Compound; Space group; Case; Theory; Remark; Result
amorphous Co71Zn29 oxide; -; -; ML-r2SCAN+rVV10; a learned potential made the glass; mass density ρm 5.6 g cm⁻³
Fm-3m Cu(111) on I4/mcm BaTe2(112); -; -; ML-r2SCAN+rVV10 with HSE06 band edges; this method failed a lab check; Ec − EF at the interface 0.6 eV
LiCl (110) (rock salt structure)–Pd (111) interface; -; -; ML-r2SCAN+rVV10 with HSE06 band edges; -; Ec − EF at the interface 4.3 eV
monolayer arsenene on Ag(100); -; -; ML-r2SCAN+rVV10; -; work per unit area to rigidly separate the interface 0.8 J/m^2
Cu6Pt6Au17; Fd-3m; neutral platinum vacancy defect (Vac(Pt)), Pt-rich growth conditions; ML-r2SCAN; -; energy of formation 0.5 eV
Hf-terminated HfB2 (0001) (aluminium diboride structure)–Au (111) interface; -; -; ML-r2SCAN+rVV10; this method failed a lab check; W_sep 4.3 J/m^2
CaHfS3; Pnma; Nb on Hf's site, in the growth that favours it most; ML-r2SCAN with HSE06 band edges; further charges may be stable; formation energy for EF in the middle of the band gap 0.8 eV
β-AlIn0.25Ga0.75O3/β-AlIn0.5Ga0.5O3 heterojunction on β-Ga2O3(001); -; -; an ML model of a dielectric-dependent hybrid+SOC; this method failed a lab check; conduction band discontinuity ΔEc (positive if higher in β-AlIn0.5Ga0.5O3) -0.4 eV
Pt2Si3 (10-10) deposited on AlInP2 (001) [zincblende (100)]; -; -; ML-r2SCAN+rVV10 with HSE06 band edges; this method failed a lab check; Ec − EF at the interface 1.1 eV
NbCrN contact to 3C-SiC (001); -; -; ML-r2SCAN with HSE06 band edges; this method failed a lab check; Ec − EF at the interface 0.4 eV
In0.5625Al0.0625Ga0.375As/InGaP (In fraction 0.75) heterojunction on InP(001); -; -; ML-HSE06+SOC; this method failed a lab check; conduction band discontinuity ΔEc (positive if higher in In0.75Ga0.25P) 0.3 eV
Y2NiTiO6; R3; -; ML-r2SCAN; -; hole effective mass 9 mₑ
Tb2Pd2Sn; P4/mbm; -; ML-r2SCAN; -; ωp 4.1 eV
(110) Ta2NiPd9 surface; P4/mmm; -; ML-r2SCAN; -; vacuum work function 4.5 eV
ZrRh2Ni; P4/mmm; (100) surface; ML-r2SCAN; -; surface energy 2.4 J/m^2
MgHf2Ti; P4/mmm; -; ML-r2SCAN; -; estimated Eg 0.0 eV
SbIrS3; Pnma; -; ML-r2SCAN+rVV10; -; estimated Eg 0.8 eV
Sc3V5Co2O19; Cmmm; -; ML-HSE06; -; high-frequency dielectric constant 4.4
(001) bismuth vanadate surface; I4_1/a; -; ML-r2SCAN+D4; -; valence band maximum below the vacuum level 7.5 eV
amorphous Ge0.53As0.18Se0.29; -; -; ML-r2SCAN+D3; a learned potential made the glass; estimated energy gap excluding band tails 1.3 eV
amorphous hafnium lutetium oxynitride (Lu/(Hf+Lu) = 0.18, N/(N+O) = 0.1); -; -; ML-r2SCAN; a learned potential made the glass; static dielectric constant ε0 20
La0.5Y0.5InO3/SrHfO3 heterojunction on SrSnO3(001); -; -; an ML model of a dielectric-dependent hybrid+SOC; this method failed a lab check; valence band discontinuity ΔEv (positive if higher in La0.5Y0.5InO3) 0.7 eV
Sr-terminated SrZrO3 (101) (orthorhombic perovskite structure)–Tl (0001) interface; -; -; ML-r2SCAN+rVV10; this method failed a lab check; W_sep 0.6 J/m^2
Ba2Sc2(B2O5)(BO3)2; C2/c; barium-site potassium (K(Ba)); ML-r2SCAN with HSE06 band edges; further charges may be stable; (0/-1) CTL above the VBM 1.2 eV
SrIr12B6; R-3m; -; ML-r2SCAN; -; ωp 2.9 eV
Pb3MnO5; P2_1; manganese-site aluminum (Al(Mn)), in the growth limit that most favours this defect; ML-r2SCAN with HSE06 band edges; further charges may be stable; formation energy for EF in the middle of the band gap 0.5 eV
amorphous Co0.58Mo0.2Fe0.18B0.04; -; -; ML-r2SCAN; a learned potential made the glass; mass density ρm 9.0 g cm⁻³
InGaO3 (0001)/ZnF2 (100) heterojunction, lattice match 4; -; -; ML-r2SCAN+rVV10 with HSE06 band edges; -; valence band discontinuity ΔEv (positive if higher in InGaO3) 1.5 eV
K2LiGaAs2; P1; -; an ML model of an optimally tuned hybrid with spin-orbit coupling; -; estimated Eg 1.9 eV
amorphous hafnium oxynitride (N/(N+O) = 0.1); -; -; ML-r2SCAN+rVV10; a learned potential made the glass; Young modulus 157 GPa
F-43m BN(110) on R-3c TeO3(0001); -; -; ML-r2SCAN+rVV10; this method failed a lab check; W_sep 2.5 J/m^2
amorphous Ta0.55Bi0.24Ba0.12Ti0.09O2.035; -; -; ML-r2SCAN+rVV10; a learned potential made the glass; Young modulus 71 GPa